Within ML-r2SCAN+rVV10 with HSE06 band edges, R-3m BaSiF6(11-20) with a Pm-3m FeCo(110) overlayer (remark: this method failed a lab check) is found to have an electron barrier of 3.9 eV.